ML estimates for real and hypothetical materials.

- monoclinic MnV2F12 (P2_1): ML-r2SCAN+U stiffness coefficient c66 14.0 GPa
- orthorhombic YGa3Ag2 (Pmc2_1): ML-r2SCAN stiffness coefficient c66 36.9 GPa
- orthorhombic RhZnGa (Pmmm): ML-r2SCAN stiffness coefficient c66 59.4 GPa
- ScAgZrS4 (Imma): ML-r2SCAN stiffness coefficient c66 15.4 GPa
- ErScSe3 (Pnma): ML-r2SCAN stiffness coefficient c66 40.6 GPa
- Ag10Ge4O13 (P-1): ML-r2SCAN stiffness coefficient c66 15.9 GPa
- orthorhombic MoCoIr2 (Cmcm): ML-r2SCAN stiffness coefficient c66 140.1 GPa
- orthorhombic YNiIr2Zn (Imm2): ML-r2SCAN stiffness coefficient c66 57.3 GPa
- tetragonal La30Zn2Ga12W3 (I4mm): ML-r2SCAN stiffness coefficient c66 23.5 GPa
- tetragonal Sc4Rh3Al (P4/mmm): ML-r2SCAN stiffness coefficient c66 55.1 GPa
- monoclinic Fe4MgB3 (Pm): ML-r2SCAN stiffness coefficient c66 139.1 GPa
- tetragonal CdFe3Al4 (P4/mmm): ML-r2SCAN stiffness coefficient c66 86.9 GPa
- tetragonal Rh5Ir3 (P4/ncc): ML-r2SCAN stiffness coefficient c66 180.3 GPa
- tetragonal La4Te (P-42_1c): ML-r2SCAN stiffness coefficient c66 19.6 GPa
- CuIn5Se8 (C2): ML-r2SCAN stiffness coefficient c66 25.6 GPa
- orthorhombic Mg3Ni4O7 (Immm): ML-r2SCAN+U stiffness coefficient c66 119.5 GPa
- monoclinic Zr2IrCu (P2_1/m): ML-r2SCAN stiffness coefficient c66 67.3 GPa
- Ni2NaAg (P4/mmm): ML-r2SCAN stiffness coefficient c66 36.8 GPa
- tetragonal Ba3Ce2O5Cl2 (I4/mmm): ML-r2SCAN+U stiffness coefficient c66 44.3 GPa
- AgMn2F12 (P-1): ML-r2SCAN+rVV10 stiffness coefficient c66 14.9 GPa
- Ta3Ni2 (P4/mbm): ML-r2SCAN stiffness coefficient c66 93.0 GPa
- tetragonal Hf4VSi3 (I4/mcm): ML-r2SCAN stiffness coefficient c66 123.6 GPa
- tetragonal La4AgZn3 (P4/mmm): ML-r2SCAN stiffness coefficient c66 31.2 GPa
- Zr2PdPt9 (P4/mmm): ML-r2SCAN stiffness coefficient c66 112.5 GPa